Throughout this document, values are a machine-learned model's estimates of what the named functional would produce, not calculations or measurements. Some random noise has been added.

The value we adopt for the estimated r2SCAN meta-GGA dopant segregation energy (best interface site relative to the semiconductor interior, negative if the interface is preferred) of the Al interstitial at the boundary between Si(110) and a film of TiCu2Al (remark: an idealized interface) is -2.4 eV.
Here the interface segregation energy (lowest-energy interface site minus semiconductor bulk site) for the Cr_i defect placed at the Ca5Ge3-on-SiGe(001) interface (remark: an idealized interface) is given by estimated r2SCAN meta-GGA as -0.45 eV.
If estimated r2SCAN meta-GGA is used for Al at an interstitial site at the interface between TaRu and Si(111) (remark: an idealized interface), the resulting segregation energy (dopant energy at the best interface site minus that inside the semiconductor) is about -2.5 eV.
For reference, the estimated r2SCAN meta-GGA segregation energy (final minus initial energy as the dopant leaves the semiconductor interior for the best interface site) for the Yb3Si5/Ge(001) heterointerface hosting In substituting for Ge (remark: an idealized interface) is about -0.5 eV.
Method: estimated r2SCAN meta-GGA; property: interface segregation energy (lowest-energy interface site minus semiconductor bulk site); structure: the Cr/Ge(001) heterointerface hosting an interstitial W atom (remark: an idealized interface); value: about -4.0 eV.
The bulk-to-interface segregation energy that estimated r2SCAN meta-GGA assigns to the Ta interstitial sitting between the YGa film and the Si(111) surface (remark: an idealized interface) is about -2.84 eV.
The predicted bulk-to-interface segregation energy for one Sn atom in place of a host Si atom at the interface between HfSiO4 and Si(001) (remark: an idealized interface; a learned potential made the glass), using estimated r2SCAN meta-GGA, is -0.2 eV.
The estimated r2SCAN meta-GGA prediction for the bulk-to-interface segregation energy of the Ni2B (relaxed from COD 1511265)/Ge(001) heterointerface hosting one Li atom in an interstitial position (remark: an idealized interface) is -1.2 eV.
